Surrogate-model predictions

crystal; space group; system; functional; result
4H-SiC; -; (Ag_C + Ga_C) complex; ML-estimated HSE06; pairing energy (energy released on pairing) for Ag_C• + Ga_C• ⇌ (Ag_C-Ga_C)•• 1.2 eV
corundum (Al₂O₃); -; (Ga_O + Li_Al) complex; estimated HSE06; pairing energy (energy released on pairing) for Ga_O• + Li_Al′′ ⇌ (Ga_O-Li_Al)′ 1.82 eV
h-BN; P6₃/mmc; (Mn_B + Naᵢ) complex; ML-HSE06; pairing energy (energy released on pairing) for Mn_B• + Naᵢ• ⇌ (Mn_B-Naᵢ)•• -0.24 eV
2H-MoS₂; P6₃/mmc; (Se_S + Liᵢ) complex; surrogate HSE06; pairing energy (energy released on pairing) for neutral defects -0.08 eV
β-Si₃N₄; -; (Ga_N + P_N) complex; ML-predicted HSE06; pairing energy (energy released on pairing) for E_F at the VBM 0.09 eV
MgO; Fm-3m; B on Mg's site next to P on O's site; ML-estimated HSE06; pairing energy (energy released on pairing) for E_F at the VBM 2.03 eV
AlAs; -; (I_As + La_Al) complex; ML-predicted HSE06; pairing energy (energy released on pairing) for neutral defects 0.31 eV
bixbyite In₂O₃; -; (S_O + Zn_In) complex; ML-HSE06; pairing energy (energy released on pairing) for S_O•• + Zn_In′ ⇌ (S_O-Zn_In)• 1.71 eV
monoclinic HfO2; P21/c; Li on Hf's site next to interstitial Cu; ML-HSE06; pairing energy (energy released on pairing) for neutral defects 7.24 eV
Si₂N₂O; Cmc2₁; (O_N + Ti_Si) complex; ML-HSE06; pairing energy (energy released on pairing) for O_N• + Ti_Si× ⇌ (O_N-Ti_Si)• 0.56 eV
alpha-quartz SiO2; P3221; As on Si's site next to interstitial Li; ML-estimated HSE06; pairing energy (energy released on pairing) for neutral defects 4.89 eV
ZnSe; -; (Ge_Zn + Re_Zn) complex; ML-estimated HSE06; pairing energy (energy released on pairing) for Ge_Zn× + Re_Zn′ ⇌ (Ge_Zn-Re_Zn)′ 0.29 eV
2H-WSe₂; -; (Hf_W + Lu_W) complex; ML-predicted HSE06; pairing energy (energy released on pairing) for Hf_W′ + Lu_W′ ⇌ (Hf_W-Lu_W)′′ -0.04 eV
zinc-blende GaP; F-43m; Na on Ga's site next to O on P's site; estimated HSE06; pairing energy (energy released on pairing) for Na_Ga′′ + O_P• ⇌ (Na_Ga-O_P)′ 2.19 eV
tetragonal rutile SnO₂; -; (P_Sn + Sc_Sn) complex; ML-predicted HSE06; pairing energy (energy released on pairing) for P_Sn• + Sc_Sn• ⇌ (P_Sn-Sc_Sn)•• 0.57 eV
Ge; -; (Bi_Ge + Zr_Ge) complex; ML-estimated HSE06; pairing energy (energy released on pairing) for Bi_Ge• + Zr_Ge× ⇌ (Bi_Ge-Zr_Ge)• 0.12 eV
ceria (CeO2); Fm-3m; Se on O's site next to W on Ce's site; ML-HSE06; pairing energy (energy released on pairing) for neutral defects 0.93 eV
GaSb; -; (C_Sb + Si_Sb) complex; ML-HSE06; pairing energy (energy released on pairing) for E_F at the CBM -0.32 eV
ZnO; -; Co interstitial defect complexed with a vanadium interstitial defect; estimated HSE06; pairing energy (energy released on pairing) for neutral defects -0.19 eV
HfZrO4; Pc; K on Zr's site next to a vacancy of Zr, an ordered alloy; ML-estimated HSE06; pairing energy (energy released on pairing) for K_Zr′ + V_Zr× ⇌ (K_Zr-V_Zr)′ 2.11 eV
AlN; -; (Na_Al + O_N) complex; estimated HSE06; pairing energy (energy released on pairing) for Na_Al× + O_N• ⇌ (Na_Al-O_N)• 1.21 eV
monoclinic ZrO₂; P2₁/c; O interstitial complexed with a vanadium interstitial defect; ML-estimated HSE06; pairing energy (energy released on pairing) for E_F at the CBM -0.05 eV
cubic BAs; -; (Al_B + V_B) complex; ML-HSE06; pairing energy (energy released on pairing) for Al_B× + V_B× + h⁺ ⇌ (Al_B-V_B)• 0.51 eV
bixbyite Y₂O₃; -; (Hf_Y + In_Y) complex; ML-estimated HSE06; pairing energy (energy released on pairing) for E_F at midgap 0.11 eV